Properties predicted by machine learning for materials that may not exist:

ZnNi6PRh5 [R-3], Rh and Ni on each other's sites, charge: 0 | ML-r2SCAN | formation energy of a pair of neighbouring anti-site defects -0.07 eV
AsRhO3 [#148], (As_Rh + Rh_As) defect complex, charge: 0 | ML-r²SCAN+rVV10 | formation energy of a pair of neighbouring anti-site defects 3.10 eV
AlTh3N2 [#194], (Al_Th + Th_Al) defect complex, charge: 0 | ML-r2SCAN | formation energy of a pair of neighbouring anti-site defects 3.10 eV
MnMo6Se8 [#148], (Mn_Mo + Mo_Mn) defect complex, charge: 0 | ML-r2SCAN | formation energy of a pair of neighbouring anti-site defects 2.03 eV
RhFe7 [#187], (Rh_Fe + Fe_Rh) defect complex, charge: 0 | ML-r2SCAN | formation energy of a pair of neighbouring anti-site defects -0.28 eV
NiHfTiO5 [#62], (Ni_Hf + Hf_Ni) defect complex, charge: 0 | ML-r2SCAN | formation energy of a pair of neighbouring anti-site defects 1.52 eV
MoAuB [#63], (Au_Mo + Mo_Au) defect complex, charge: 0 | ML-r2SCAN | formation energy of a pair of neighbouring anti-site defects 3.30 eV
Zr3Pd4Ge2 [#189], (Pd_Ge + Ge_Pd) defect complex, charge: 0 | ML-r2SCAN | formation energy of a pair of neighbouring anti-site defects 1.03 eV
platinum diselenide (PtSe2) [#61], (Pt_Se + Se_Pt) defect complex, charge: 0 | ML-r²SCAN+rVV10 | formation energy of a pair of neighbouring anti-site defects 2.57 eV
CoRh7 [#225], (Rh_Co + Co_Rh) defect complex, charge: 0 | ML-r2SCAN | formation energy of a pair of neighbouring anti-site defects 0.06 eV
HfSn2 [#180], (Sn_Hf + Hf_Sn) defect complex, charge: 0 | ML-r2SCAN | formation energy of a pair of neighbouring anti-site defects 2.72 eV
SbAsO3 [#62], (As_Sb + Sb_As) defect complex, charge: 0 | ML-r²SCAN+rVV10 | formation energy of a pair of neighbouring anti-site defects 0.77 eV